Machine-learning estimates, not calculations

ML-r2SCAN+rVV10 run on W5Si3(101) covered by Ba(110) (remark: this method has passed no lab check, and failed one on pairs that react) finished: interfacial work of separation = 2.11 J/m²
ML-r2SCAN+rVV10 run on Fd-3m PrPt2(110)/Fd-3m MgCu2(110) interface finished: interfacial work of separation = 3.11 J/m²
ML-r2SCAN+rVV10 run on I4/mcm Zr2Ni(211)/P63/mmc Ta2AlC(0001) interface finished: interfacial work of separation = 4.54 J/m²
ML-r2SCAN+rVV10 run on R-3c LaCuO3(01-12) on Fm-3m Ir(111) finished: interfacial work of separation = 3.23 J/m²
ML-r2SCAN+rVV10 run on I4/mcm Mo5Si3(110) on Cmcm CaSO4(010) (remark: this method failed a lab check: work of separation) finished: interfacial work of separation = 0.59 J/m²
ML-r2SCAN+rVV10 run on P4/mmm MnPt(101)/Fd-3m ZrW2(111) interface finished: interfacial work of separation = 4.56 J/m²
ML-r2SCAN+rVV10 run on P-62m Yb3Si5(10-11)/P63mc CdSe(11-20) interface (remark: this method failed a lab check: work of separation) finished: interfacial work of separation = 1.21 J/m²
ML-r2SCAN+rVV10 run on R-3m Sb(0001)/R-3m RbTmO2(0001) interface (remark: this method failed a lab check: work of separation) finished: interfacial work of separation = 0.3 J/m²
ML-r2SCAN+rVV10 run on Fd-3m NdPt2(100)/Cmcm ZrGe2(001) interface finished: interfacial work of separation = 2.72 J/m²
ML-r2SCAN+rVV10 run on Fm-3m Ni(100) on P-6m2 TaN(11-20) finished: interfacial work of separation = 4.06 J/m²
ML-r2SCAN+rVV10 run on Cmc21 WP2(021)/P6/mmm TaB2(10-11) interface finished: interfacial work of separation = 1.57 J/m²
ML-r2SCAN+rVV10 run on Pm-3m Ni3Si(100)/P4/nmm BaHI(001) interface (remark: this method failed a lab check: work of separation) finished: interfacial work of separation = 0.92 J/m²
ML-r2SCAN+rVV10 run on Pm-3m YZn(100)/Pnma Ca2Si(011) interface (remark: this method failed a lab check: work of separation) finished: interfacial work of separation = 1.64 J/m²
ML-r2SCAN+rVV10 run on P63/mmc Os(0001) on I-42d AgGaSe2(110) (remark: this method failed a lab check: work of separation) finished: interfacial work of separation = 2.22 J/m²
ML-r2SCAN+rVV10 run on P42/mnm IrO2(110)/F-43m NbRuSb(100) interface (remark: this method failed a lab check: work of separation) finished: interfacial work of separation = 3 J/m²
ML-r2SCAN+rVV10 run on Pnma CoB(001) on Pm-3m Sr3SnO(100) finished: interfacial work of separation = 2.37 J/m²
ML-r2SCAN+rVV10 run on I4/mcm Cr5B3(112)/P6/mmm Li3N(11-20) interface (remark: this method failed a lab check: work of separation) finished: interfacial work of separation = 3.25 J/m²
ML-r2SCAN+rVV10 run on I41/amd Mo2N(001) on I4/mcm Zr2Si(001) finished: interfacial work of separation = 4.12 J/m²
ML-r2SCAN+rVV10 run on P63/mmc Co(0001)/Fm-3m HoS(100) interface finished: interfacial work of separation = 1.99 J/m²
ML-r2SCAN+rVV10 run on Im-3m Cr(110)/I-42d CuPN2(110) interface (remark: this method failed a lab check: work of separation) finished: interfacial work of separation = 3.62 J/m²
ML-r2SCAN+rVV10 run on P213 PdGa(110)/Pnma LaYO3(001) interface (remark: this method failed a lab check: work of separation) finished: interfacial work of separation = 1.32 J/m²
ML-r2SCAN+rVV10 run on P42/mnm MgF2(110)/Cmcm InVO4(010) interface finished: interfacial work of separation = 0.63 J/m²
ML-r2SCAN+rVV10 run on Fm-3m SrCl2(111)/R-3m TlBiS2(0001) interface finished: interfacial work of separation = 0.19 J/m²
ML-r2SCAN+rVV10 run on P-3m1 Ta2C(0001) on Pnna SnWO4(010) (remark: this method failed a lab check: work of separation) finished: interfacial work of separation = 1.63 J/m²
ML-r2SCAN+rVV10 run on Pnma PtGe(001)/P63/mmc LaSeF(0001) interface (remark: this method failed a lab check: work of separation) finished: interfacial work of separation = 0.73 J/m²
ML-r2SCAN+rVV10 run on Pm-3m ScRh3(111)/Fm-3m ZrO2(111) interface (remark: this method failed a lab check: work of separation) finished: interfacial work of separation = 1.61 J/m²
ML-r2SCAN+rVV10 run on P2/c LuTaO4(010)/R-3m RbLuS2(0001) interface finished: interfacial work of separation = 0.34 J/m²
ML-r2SCAN+rVV10 run on P4/mmm FePt(100)/P42/mnm TiO2(100) interface (remark: this method failed a lab check: work of separation) finished: interfacial work of separation = 1.37 J/m²
ML-r2SCAN+rVV10 run on C2/m Ni3Sn4(100)/P63/mmc Hf(0001) interface finished: interfacial work of separation = 3.66 J/m²
ML-r2SCAN+rVV10 run on R-3 ZnSnF6(01-12)/R-3c PrAlO3(10-14) interface finished: interfacial work of separation = 1.38 J/m²
ML-r2SCAN+rVV10 run on TiB(101) covered by Bi(0001) (remark: this method has passed no lab check, and failed one on pairs that react) finished: interfacial work of separation = 1.54 J/m²
ML-r2SCAN+rVV10 run on TaB(111) covered by Cd(0001) (remark: this method has passed no lab check, and failed one on pairs that react) finished: interfacial work of separation = 2.08 J/m²